Estimates, from a fitted model

For each compound: ML-estimated band gap [eV]; ML-estimated Debye temperature θ_D [K]
Cs₂AgBiBr₁.₁I₄.₉ is 1.99 120
Al₄TiGe₂O₉F₆ is 4.41 645
NNaZn is 1.43 461
Sr₄CaTa₂Cl₂O₉ is 4.47 346
EuCd₀.₉₉Hg₀.₀₁GeS₄ (space group Ama2) is 2.53 238
Si₀.₇Ge₂.₃Bi₃O₁₀.₅ is 3.86 330
Eu₂Si₂Te₇ is 0.93 155
MgAgPS₄ is 2.93 280
ZrCr₂H₂O₆ is 2.89 623
Y₀.₁₇Ga₀.₈₃N (space group F4̄3m) is 3.13 523
Ba₂P₂Se₅ (space group P2₁) is 1.97 183
Mg₃(PSe₄)₂ (space group P4̄n2) is 2.31 221
CsNdZnSe₃ is 2.52 176